Estimates, from a fitted model

yeah Cu2NaIO6 has an ML-estimated highest zone-center phonon frequency of 793 cm⁻¹

Worth remembering: Mg0.95Ge0.05 has an ML-estimated C11 of 76 GPa.

Room-temperature ML-estimated formation enthalpy of RbO2ClF2: -1.23 eV/atom

RT ML-estimated thermal conductivity κ of Zr0.46Hf0.46Se: 2.33 W/(m K)